- crystalline Zr3YN4/Al2O3 stack: ML-DFT (r2SCAN) (remark: a learned potential made the glass) rigid work of separation 1.80 J/m^2
- Cs2CdSb2O6Cl2 (space group Cm, #8): ML-DFT (r2SCAN) (remark: without LO-TO splitting) highest-frequency Γ mode without LO–TO splitting 769 cm⁻¹
- MnAlGaO4 (space group Imma, #74): ML-r²SCAN+U effective mass of electrons 0.35 m0
- Sc3FeGa2 (space group P4/mmm, #123): ML-DFT (r2SCAN) predicted bandgap energy 0.00 eV
- CuMnCl3 (space group Pnma, #62): ML-r²SCAN+U+rVV10 effective mass of electrons 0.66 m0
- Sc15InW16N48 (space group R3, #146): ML-DFT (r2SCAN) mh* 3.04 m0
- Cs2WOF5 (space group I4mm, #107): ML-r²SCAN+U ΔHf -2.93 eV per atom
- amorphous Ga13As10Se77: an ML model of a learned potential density 4.31 g/cm^3
- CGe2 (space group Cmce, #64): ML-HSE06+D3 predicted bandgap energy 0.19 eV
- SiO2/HfO2 (amorphous, oxide dipole layer with In/Mg = 50/50): ML-DFT (r2SCAN) (remark: a learned potential made the glass; this method failed a lab check; the HfO2 is largely crystalline) ΔVth -0.270 V
- amorphous aluminum phosphorus tungsten oxide (Al0.4P0.38W0.22O2.21): ML-r²SCAN+rVV10 (remark: a learned potential made the glass) elastic modulus (E) 56 GPa
- Mg2Ag7Sn2(131) surface (space group C2/m, #12): ML-DFT (r2SCAN) specific surface energy 0.70 J/m^2
- interface of AlAs1−xPx (x = 0.125) with AlxGa1−xAs (x = 0.625) on a (001) GaAs substrate: ML-HSE06+SOC (remark: this method failed a lab check) band offset VBM(AlAs0.875P0.125) − VBM(Al0.625Ga0.375As) -0.28 eV
- Ba3(Sb3O7)(ClO3) (space group Pnma, #62): ML-hybrid DFT (HSE06) predicted bandgap energy 2.96 eV
- amorphous Se-Si-Ge (35 at.% Si and 9 at.% Ge, balance Se): ML-r²SCAN+rVV10 (remark: a learned potential made the glass) density 3.49 g/cm^3
- IrPt7(100) surface (space group Fm-3m, #225): ML-RPBE Ead of O using RPBE 1.14 eV